Rough figures, taken from calculations and perturbed at random

- m-HfO2, nearest-neighbour configuration of a single Hf vacancy and one Li atom in an interstitial position: approximate HSE06 (remark: the host may rearrange around v_Hf(-2)) binding energy for v_Hf(-2) + Li_i(+1) → v_Hf–Li_i(-1) 3.47 eV